Surrogate-model predictions

{"compound": "wurtzite zinc oxide", "system": "F–Te defect pair (FO–TeO)", "method": "ML-estimated DFT-HSE06", "binding energy of the complex (positive = bound) for neutral pair from neutral constituents [eV]": 0.19}
{"compound": "α-quartz GeO2", "space_group": "P3121", "system": "Hf on Ge's site next to Sb on Ge's site", "method": "ML-DFT-HSE06", "remark": "shallow levels aren't counted", "trap level E_t − E_v (0/+1) [eV]": 4.55}
{"compound": "theta-aluminum oxide", "system": "Lu–Li defect pair (Lu_{Al}–Li_{i})", "method": "ML-estimated DFT-HSE06", "binding energy of the complex (positive = bound) for E_F at the VBM [eV]": -0.12}
{"compound": "diamond cubic silicon", "space_group": "Fd-3m", "system": "Co–Cr defect pair (Co_{i}–Cr_{i})", "method": "ML-estimated DFT-HSE06", "binding energy of the complex (positive = bound) for Co_{i}• + Cr_{i}• ⇌ (Co_{i}-Cr_{i})•• [eV]": -0.09}
{"compound": "α-quartz SiO2", "space_group": "P3221", "system": "As on Si's site next to Hf on Si's site", "method": "ML-DFT-HSE06", "binding energy of the complex (positive = bound) for E_F at midgap [eV]": 0.26}
{"compound": "baddeleyite (zirconium dioxide)", "system": "Sc–Ni defect pair (Sc_{Zr}–Ni_{i})", "method": "ML-DFT-HSE06", "binding energy of the complex (positive = bound) for neutral pair from neutral constituents [eV]": 3.17}
{"compound": "zinc-blende GaP", "space_group": "F-43m", "system": "Hf on Ga's site next to O on P's site", "method": "ML-predicted DFT-HSE06", "binding energy of the complex (positive = bound) for neutral pair from neutral constituents [eV]": 2.04}
{"compound": "rutile (TiO2)", "system": "Ag on Ti's site next to K on Ti's site", "method": "ML-DFT-HSE06", "binding energy of the complex (positive = bound) for Ag_{Ti}× + K_{Ti}• ⇌ (Ag_{Ti}-K_{Ti})• [eV]": 0.71}